Values estimated by a neural network for known or invented materials (not first-principles results).

| Compound | Symmetry | Method | Mean interband ε2 from 800 to 2500 nm |
|---|---|---|---|
| rhombohedral CaCu2Au4Fe | R-3m | ML-r2SCAN | 45.1 |
| Zr4AlC4 | I4/m | ML-r2SCAN | 18.5 |
| orthorhombic Rh2VZn8 | Immm | ML-r2SCAN | 36.4 |
| orthorhombic Sr2Ir5Sn4 | Fmmm | ML-r2SCAN | 32.4 |
| Mg4Ir | Cmmm | ML-r2SCAN+rVV10 | 31.8 |
| tetragonal V2ZnGa5 | P-4m2 | ML-r2SCAN | 18.5 |
| tetragonal Ba2Y3Ga5 | P-4m2 | ML-r2SCAN | 30.9 |
| orthorhombic Al6Co2Ga | Immm | ML-r2SCAN | 41.1 |
| Ra2GaGeAs | P21/m | ML-r2SCAN+rVV10 | 9.7 |
| Y2HfCdTe7 | Pc | ML-r2SCAN+rVV10 | 6.9 |
| monoclinic Cu5TeS3 | P2_1 | ML-r2SCAN+rVV10 | 13.9 |
| ScHBr | R-3m | ML-r2SCAN+rVV10 | 6.9 |